Surrogate-model predictions

According to ML-estimated r²SCAN+rVV10, VRh3(100) on top of niobium iron antimonide (100) (remark: this method failed a lab check: work of separation) has a work of separation of 4.26 J/m². At the ML-estimated r²SCAN+rVV10 level, chromium(110) on top of hafnium dodecaboride (110) shows a work of separation of 5.33 J/m². At the ML-estimated r²SCAN+rVV10 level, LaMg3(100) on top of silver(100) shows a work of separation of 1.96 J/m². According to ML-estimated r²SCAN+rVV10, LaRu2(111) on top of triiron silicide (100) has a work of separation of 3.11 J/m². At the ML-estimated r²SCAN+rVV10 level, NbRuSb(110) on top of silver indium selenide (101) shows a work of separation of 1.65 J/m². According to ML-estimated r²SCAN+rVV10, PdP2O6(210) on top of tetraindium triselenide (100) has a work of separation of 1.4 J/m². According to ML-estimated r²SCAN+rVV10, calcium iodide (0001) on top of ScAlN2(100) [wurtzite (11-20)] has a work of separation of 0.37 J/m². At the ML-estimated r²SCAN+rVV10 level, Ir3Ge7(110) on top of tantalum pentoxide (100) (remark: this method failed a lab check: work of separation) shows a work of separation of 0.83 J/m². At the ML-estimated r²SCAN+rVV10 level, strontium(0001) on top of silicon(110) (remark: this method failed a lab check: work of separation) shows a work of separation of 2.1 J/m². At the ML-estimated r²SCAN+rVV10 level, CZTSe(100) on top of barium tungstate (001) shows a work of separation of 0.33 J/m². At the ML-estimated r²SCAN+rVV10 level, lithium orthotantalate (001) on top of tetragonal germanium dioxide (110) shows a work of separation of 1.43 J/m². At the ML-estimated r²SCAN+rVV10 level, cubic hafnium oxide (110) on top of lead fluoride (110) shows a work of separation of 1.24 J/m². According to ML-estimated r²SCAN+rVV10, P21/c Pd7Se2(10-1) on Cmcm NaAlF4(010) (remark: this method failed a lab check: work of separation) has a work of separation of 0.4 J/m². According to ML-estimated r²SCAN+rVV10, Ti(0001) on LaGaO3(010) (orthorhombic perovskite structure) (remark: this method failed a lab check: a work of adhesion's change between two substrates) has a work of separation of 4.89 J/m². According to ML-estimated r²SCAN+rVV10, Sr2Nb5O9(001) on top of lanthanum copper oxyselenide (102) (remark: this method failed a lab check: work of separation) has a work of separation of 1.2 J/m². At the ML-estimated r²SCAN+rVV10 level, erbium antimonide (100) on top of Hf5Te4(110) shows a work of separation of 0.87 J/m². According to ML-estimated r²SCAN+rVV10, Zn2PN3(100) on top of ferric oxide (01-12) has a work of separation of 2.42 J/m². According to ML-estimated r²SCAN+rVV10, AuSn4(010) on top of Mo2GaC(0001) has a work of separation of 3.22 J/m². At the ML-estimated r²SCAN+rVV10 level, Ir2Si(001) on top of platinum digermanide (010) shows a work of separation of 2.7 J/m². According to ML-estimated r²SCAN+rVV10, LaCd(111) on top of PaIr3(111) has a work of separation of 3.5 J/m². At the ML-estimated r²SCAN+rVV10 level, P42/mnm TaO2(100) on Pm-3n Mo3Si(110) shows a work of separation of 2.48 J/m². At the ML-estimated r²SCAN+rVV10 level, P-4m2 Ga2AsP(100) [zincblende (110)] on F-43m ZnSe(110) shows a work of separation of 1.51 J/m². According to ML-estimated r²SCAN+rVV10, niobium monoxide (100) on top of thallium bismuth sulfide (10-14) (remark: this method failed a lab check: work of separation) has a work of separation of 2.62 J/m². According to ML-estimated r²SCAN+rVV10, platinum diphosphide (100) on top of lead chlorofluoride (001) has a work of separation of 0.74 J/m². At the ML-estimated r²SCAN+rVV10 level, P4/mmm FeNi(001) on Pm-3m MgPd(110) shows a work of separation of 2.82 J/m². At the ML-estimated r²SCAN+rVV10 level, hafnium(0001) on top of VIr3(110) shows a work of separation of 5.8 J/m². According to ML-estimated r²SCAN+rVV10, P6/mmm LaGa2(10-12) on I41/amd Sn(110) has a work of separation of 1.94 J/m². According to ML-estimated r²SCAN+rVV10, gold(111) on top of cadmium diphosphide (010) (remark: this method failed a lab check: work of separation) has a work of separation of 0.96 J/m². At the ML-estimated r²SCAN+rVV10 level, ruthenium diboride (001) on top of hafnium dihydride (112) shows a work of separation of 3.26 J/m². According to ML-estimated r²SCAN+rVV10, Ta4N5(100) on top of bismuth selenide (0001) (remark: this method failed a lab check: work of separation) has a work of separation of 1.57 J/m². At the ML-estimated r²SCAN+rVV10 level, HfW2(111) on top of cobalt disilicide (110) shows a work of separation of 4.78 J/m². According to ML-estimated r²SCAN+rVV10, P6/mmm ScB2(11-20) on I4/mmm Mn3Ga(001) has a work of separation of 3.5 J/m².